At the ML-r2SCAN+rVV10 shifted to the HSE06 gap level, RbNaLaCl₅ in C2/c shows a photon energy at which the direct absorption coefficient reaches 10 μm⁻¹ of 6.7 eV. According to ML-r2SCAN shifted to the HSE06 gap, KNaTeO₃ in P3̄ has a photon energy at which the direct absorption coefficient reaches 10 μm⁻¹ of 5.1 eV. At the ML-r2SCAN+rVV10 shifted to the HSE06 gap level, LuO(PO3) in Aem2 shows a photon energy at which the direct absorption coefficient reaches 10 μm⁻¹ of 8.3 eV. At the ML-r2SCAN+rVV10 shifted to the HSE06 gap level, Ca₄SbPI₂ in P2/m shows a photon energy at which the direct absorption coefficient reaches 10 μm⁻¹ of 2.6 eV. According to ML-r2SCAN+U shifted to the HSE06 gap, BaZnMo₂O₈ in R3̄ has a photon energy at which the direct absorption coefficient reaches 10 μm⁻¹ of 5.5 eV. According to ML-r2SCAN+rVV10 shifted to the HSE06 gap, N₃₄H₂₂F₄ in P1̄ has a photon energy at which the direct absorption coefficient reaches 10 μm⁻¹ of 6.2 eV. According to ML-r2SCAN+U+rVV10 shifted to the HSE06 gap, MgHfBr₆ in R3 has a photon energy at which the direct absorption coefficient reaches 10 μm⁻¹ of 4.4 eV. At the ML-r2SCAN+U shifted to the HSE06 gap level, Na₂MnSnCl₆ in R3 shows a photon energy at which the direct absorption coefficient reaches 10 μm⁻¹ of 4.4 eV. At the ML-r2SCAN+rVV10 shifted to the HSE06 gap level, ordered K₂Se₀.₈S₀.₂ in I4/m shows a photon energy at which the direct absorption coefficient reaches 10 μm⁻¹ of 3.9 eV. According to ML-r2SCAN shifted to the HSE06 gap, CaZr₂WO₈ in Cmmm has a photon energy at which the direct absorption coefficient reaches 10 μm⁻¹ of 4.7 eV. According to ML-r2SCAN shifted to the HSE06 gap + SOC, Tl₂Pb₂USe₆ in C2/m has a photon energy at which the direct absorption coefficient reaches 10 μm⁻¹ of 2.4 eV. According to ML-r2SCAN+U+rVV10 shifted to the HSE06 gap, Mn5(TeO3)6Cl2 in P1 has a photon energy at which the direct absorption coefficient reaches 10 μm⁻¹ of 3.7 eV. According to ML-r2SCAN shifted to the HSE06 gap, Na₂TcH₉ in P6̄2m has a photon energy at which the direct absorption coefficient reaches 10 μm⁻¹ of 6.4 eV. According to ML-r2SCAN+U+rVV10 shifted to the HSE06 gap, KMoHWBr6Cl3 in Pma2 has a photon energy at which the direct absorption coefficient reaches 10 μm⁻¹ of 2.5 eV. At the ML-r2SCAN+rVV10 shifted to the HSE06 gap level, Sc6Tl4Pd2RhCl19 in P1 shows a photon energy at which the direct absorption coefficient reaches 10 μm⁻¹ of 2.9 eV. At the ML-r2SCAN+U shifted to the HSE06 gap level, AlTlInMo9O20 in P1 shows a photon energy at which the direct absorption coefficient reaches 10 μm⁻¹ of 1.7 eV. According to ML-r2SCAN shifted to the HSE06 gap, SrLaNiTaO6 in Cm has a photon energy at which the direct absorption coefficient reaches 10 μm⁻¹ of 5.4 eV. At the ML-r2SCAN+rVV10 shifted to the HSE06 gap level, S₄H₄Cl₆Ga₂N₂ in P2₁/c shows a photon energy at which the direct absorption coefficient reaches 10 μm⁻¹ of 3.5 eV. At the ML-r2SCAN shifted to the HSE06 gap level, K₂W₂O₇ in C2/m shows a photon energy at which the direct absorption coefficient reaches 10 μm⁻¹ of 5.9 eV. According to ML-r2SCAN shifted to the HSE06 gap, Cs₃YO₃ in Imma has a photon energy at which the direct absorption coefficient reaches 10 μm⁻¹ of 5.0 eV. At the ML-r2SCAN+U shifted to the HSE06 gap level, RaLaFeTiO₆ in Pc shows a photon energy at which the direct absorption coefficient reaches 10 μm⁻¹ of 3.9 eV. At the ML-r2SCAN+U shifted to the HSE06 gap level, Mg₃Co₃(AsO₄)₄ in P2₁/c shows a photon energy at which the direct absorption coefficient reaches 10 μm⁻¹ of 5.8 eV. According to ML-r2SCAN+rVV10 shifted to the HSE06 gap, Cs2PoCl6 in Fm-3m has a photon energy at which the direct absorption coefficient reaches 10 μm⁻¹ of 4.2 eV. According to ML-r2SCAN+rVV10 shifted to the HSE06 gap, SnSbSe2Cl in C2/m has a photon energy at which the direct absorption coefficient reaches 10 μm⁻¹ of 1.8 eV.